Task: estimate the ML-r²SCAN on a learned potential's paths result for interstitial Zn (Zn_i) diffusion in FeSi4TiZn6 (Pc) (path: the easiest).
Answer: barrier height for migration 0.24 eV

Q: What does ML-DFT (r2SCAN) give for Ca4Y16HfNb3 (Pmm2)?
A: The E_form is 0.11 eV per atom.